# Values estimated by a neural network for known or invented materials

Calculations on hexagonal ScGa₂ (P6₄22) with ML-r²SCAN yield an elastic shear modulus of 60 GPa.
Calculations on loellingite FeAs₂ with ML-PBEsol yield an elastic shear modulus of 125 GPa.
With ML-r²SCAN+rVV10, we obtain for rhombohedral K₃CeBi₃S₈ (R3̄m) an elastic shear modulus of 21.5 GPa.
Calculations on Mg8RhIn2 (Immm) with ML-r²SCAN yield an elastic shear modulus of 25.6 GPa.